Estimated by a model fitted to DFT

| compound | theory | remark | result |
|---|---|---|---|
| Fm-3m ThP(100) deposited on P4$_2$/mnm TaO$_2$(110) | estimated r2SCAN+rVV10 | - | work of interfacial separation 1.5 J m⁻² |
| F-43m CdTe(100) deposited on Pbcn AlTaO$_4$(010) | estimated r2SCAN+rVV10 | - | work of interfacial separation 0.6 J m⁻² |
| I41md NbAs(103) on Cmcm ZrTe5(010) | estimated r2SCAN+rVV10 | - | work of interfacial separation 0.5 J m⁻² |
| P2$_1$/m HfSe$_3$(10-1) deposited on Cmcm InI(010) | estimated r2SCAN+rVV10 | - | work of interfacial separation 0.4 J m⁻² |
| La(111) on In2O3(0001) (corundum structure) | estimated r2SCAN+rVV10 | this method failed a lab check: a work of adhesion's change between two substrates | work of separation (WoS) 3.1 J m⁻² |
| P-421m AgYTe2(001) on F-43m BeS(110) | estimated r2SCAN+rVV10 | - | work of interfacial separation 0.3 J m⁻² |
| P6$_3$mc CdS(10-10) deposited on Pnma BaCu$_2$S$_2$(100) | estimated r2SCAN+rVV10 | - | work of interfacial separation 0.9 J m⁻² |
| Pnnm Pd2B(010) on I4/mcm W5Si3(100) | estimated r2SCAN+rVV10 | - | work of interfacial separation 3.4 J m⁻² |
| tetragonal CuAl2(101)/rhombohedral BaSnF6(01-12) interface | estimated r2SCAN+rVV10 | this method failed a lab check: work of separation | work of interfacial separation 0.7 J m⁻² |
| R-3m Bi(01-12) deposited on Fm-3m Ni(111) | estimated r2SCAN+rVV10 | - | work of interfacial separation 2.5 J m⁻² |
| P4/mmm CoPt(100) deposited on Pnma LaAsTe(100) | estimated r2SCAN+rVV10 | this method failed a lab check: work of separation | work of interfacial separation 2.4 J m⁻² |
| P6$_3$/mmc Hf(10-11) deposited on Cmcm CaTi$_2$O$_4$(001) | estimated r2SCAN+rVV10 | - | work of interfacial separation 2.8 J m⁻² |